Predictions of a model fitted to DFT for real and hypothetical materials.

When Ba7Bi7Pt2Au8 (Cmce) is calculated with ML-r2SCAN+rVV10, the E_form is -0.76 eV atom⁻¹.